Estimates for ideal, clean interfaces

According to ML-estimated r2SCAN+rVV10, a tetragonal TiAlN2(001) [rock salt (100)]/B35 CoSn(10-10) stack has an interfacial work of separation of 2.38 J m-2.
At the ML-estimated r2SCAN+rVV10 level, a hexagonal Ti(10-10)/cubic La(100) stack shows an interfacial work of separation of 2.62 J m-2.
At the ML-estimated r2SCAN+rVV10 level, a cubic ScS(100)/monoclinic BiS2(10-1) stack (remark: this method failed a lab check: work of separation) shows an interfacial work of separation of 1.02 J m-2.
According to ML-estimated r2SCAN+rVV10, a Cu3Au-type NbIr3(100)/cubic SnF3(100) stack (remark: this method failed a lab check: work of separation) has an interfacial work of separation of 2.04 J m-2.